Machine-learning estimates, not calculations

At the ML-HSE06 level, the Y–P complex (Y(Hf)–P(O)) in monoclinic HfO2 shows a complex binding energy (energy released on pairing) for P(O)^{•••} + Y(Hf)′ → (P(O)–Y(Hf))^{••} of 1.01 eV.